# Properties predicted by machine learning for possibly hypothetical materials

C26H38N4O8P2 (P-1) by ML-r2SCAN+rVV10 -> electron effective mass 8.7 m_e
ZrO(CO3) (I4/mmm) by ML-DFT (r2SCAN) -> electron effective mass 1.55 m_e
hexagonal TaCl5 (P63/mmc) by ML-r2SCAN+rVV10 -> electron effective mass 3.6 m_e
monoclinic BaRuP2O7 (P21/c) by ML-DFT (r2SCAN) -> electron effective mass 7.4 m_e
monoclinic K4ThO4 (C2/m) by ML-DFT (r2SCAN) -> electron effective mass 0.59 m_e
monoclinic AgBeAlTe3 (Cm) by ML-r2SCAN+rVV10 -> electron effective mass 0.36 m_e
Na5Ta2As5 (C2/m) by ML-DFT (r2SCAN) -> electron effective mass 1.10 m_e
orthorhombic Ca9SnGe2P12 (Pnma) by ML-r2SCAN+rVV10 -> electron effective mass 0.67 m_e
trigonal Rb5Na5MgZr2Br20 (P-31c) by ML-r2SCAN+rVV10 -> electron effective mass 10.2 m_e
NaSrTl3Pb3I12 (P-1) by ML-r2SCAN+rVV10 -> electron effective mass 0.50 m_e
trigonal Ca2SeCl2 (P-3m1) by ML-r2SCAN+rVV10 -> electron effective mass 0.71 m_e
orthorhombic HfAl4Te7S (Pnma), carriers: both by ML-HSE06 with spin-orbit coupling where it matters -> electron effective mass 0.76 m_e